Surrogate-model predictions

Within ML-estimated r²SCAN, indium interstitial migration in CdTe (+3 charge state) is found to have a migration barrier of 1.04 eV.

Within ML-r²SCAN, palladium interstitial migration in zinc-blende ZnS (space group F-43m, no. 216) (neutral) is found to have a migration barrier of 0.63 eV.

Va_{Si}-mediated Sn_{Si} diffusion in 3C-SiC (space group F-43m, no. 216) (-2 charge state) was studied in ML-predicted HSE06, where its migration barrier equals 3.75 eV.

Pd migration by the interstitial mechanism in GeO2 (space group P42/mnm) (rutile, charge +2) was studied in estimated r²SCAN, where its migration barrier equals 0.97 eV.

Within ML-r²SCAN, nickel interstitial migration in garnet Y3Al5O12 (space group Ia-3d, no. 230) (+1 charge state) is found to have a migration barrier of 0.51 eV.